Estimated by a model fitted to DFT

| crystal | space group | system | functional | remark | result |
|---|---|---|---|---|---|
| gallium mononitride | - | Fe–H defect pair (Feᵢ–Hᵢ) | estimated HSE06 | shallow levels aren't counted | (0/+) thermodynamic transition level above the valence band edge 2.36 eV |
| alpha-quartz silicon(IV) oxide | P3₂21, trigonal | P–vacancy defect pair (P_O–V_Si) | ML-estimated HSE06 | shallow levels aren't counted | (+/3+) thermodynamic transition level above the valence band edge 2.2 eV |
| bixbyite diindium trioxide | Ia3̄, cubic | N–Ti defect pair (N_O–Ti_In) | ML-predicted HSE06 | shallow levels aren't counted | (0/2+) thermodynamic transition level above the valence band edge 1.52 eV |
| gallium monoarsenide | - | Ag–K defect pair (Ag_Ga–K_Ga) | ML-predicted HSE06 | shallow levels aren't counted | (0/+) thermodynamic transition level below the conduction band edge 1.34 eV |